# Output of a DFT surrogate for possibly hypothetical materials (not calculations)

When the CoSn$_{2}$/c-BN(110) contact is calculated with ML-r2SCAN with HSE06 band edges (remark: this method failed a lab check), the Schottky barrier Φ$_{n}$ is 2.46 eV.
When TiN(001) on NbN(001) (rock salt structure) is calculated with ML-r2SCAN+rVV10 (remark: this method failed a lab check), the ideal work of separation (W$_{sep}$) is 1.42 J/m^2.